Machine-learning estimates, not calculations

Formula; Method; Remark; Work of separation [J/m²]
cubic Laves phase YRh₂(110) on orthorhombic Sc₂Se₃(001); estimated r²SCAN+rVV10; this method failed a lab check: work of separation; 2
HfSi₂(101) (C49 structure)/Os(0001) interface; estimated r²SCAN+rVV10; this method has passed no lab check, and failed one on pairs that react; 4
Pnma CaZrO3(100) on P-3m1 Cs2PtC2(10-10); estimated r²SCAN+rVV10; -; 0.4
Fm-3m NdTe(100) on P42/mnm MgF2(110); estimated r²SCAN+rVV10; this method failed a lab check: work of separation; 0.7
CsCl-type TbMg(110) on L12 NbRh₃(100); estimated r²SCAN+rVV10; -; 4.1
orthorhombic Ir₃Si₄(100) on orthorhombic BaSiN₂(010); estimated r²SCAN+rVV10; this method failed a lab check: work of separation; 0.6
Cu3Au-type VIr₃(100) on hcp Er(10-10); estimated r²SCAN+rVV10; -; 4.8
tetragonal Ba₂OTe(001) on rhombohedral NaLuS₂(0001); estimated r²SCAN+rVV10; -; 0.4